crystal	space group	functional	predicted absorption onset relative to the band gap [eV]
PbIrF$_5$	C2/c	ML-r²SCAN shifted to the HSE06 gap	0.244
Bi$_2$BaO$_3$(SO$_4$)	Pbcm	ML-r²SCAN+U+rVV10 shifted to the HSE06 gap	0.297
Cs$_2$UO$_2$Se$_2$	C2/m	ML-r²SCAN+rVV10 shifted to the HSE06 gap	0.098
LiTl2IrCl6	No. 5	ML-r²SCAN+rVV10 shifted to the HSE06 gap	0.331
PuOCl$_2$	Immm	ML-r²SCAN+rVV10 shifted to the HSE06 gap	0.172
Na4SiSe4	C2/c	ML-r²SCAN+rVV10 shifted to the HSE06 gap	0.307
Li$_3$Cu$_2$Cl$_9$	P-3m1	ML-r²SCAN shifted to the HSE06 gap	0.106
Zn$_3$P$_2$O$_6$	Pbam	ML-r²SCAN shifted to the HSE06 gap	0.257
YAgOSe	R-3m	ML-r²SCAN shifted to the HSE06 gap	0.131
Rb6Ti2SnF20	Cccm	ML-r²SCAN shifted to the HSE06 gap	0.064
Ba2NbWN5	No. 36	ML-r²SCAN shifted to the HSE06 gap	0.214
Tl$_2$SnClF$_5$	I4mm	ML-r²SCAN+rVV10 shifted to the HSE06 gap	0.246
AgBi$_2$TaO$_6$	P2$_1$/c	ML-r²SCAN shifted to the HSE06 gap	0.292
AcH$_5$Si$_9$O$_3$F$_3$	P1	ML-r²SCAN+rVV10 shifted to the HSE06 gap	0.220
C$_{15}$H$_{12}$Br$_2$N$_2$	P-1	ML-r²SCAN+rVV10 shifted to the HSE06 gap	0.068
ordered NiW$_{0.75}$Mo$_{0.25}$O$_4$	P1	ML-r²SCAN shifted to the HSE06 gap	0.115